ML-DD-RSH-CAM predicts that Li on Cd's site in Cd4Te3S [Pmm2] (remark: further charges may be stable) has a transition level above valence band (0/-1) of 0.04 eV.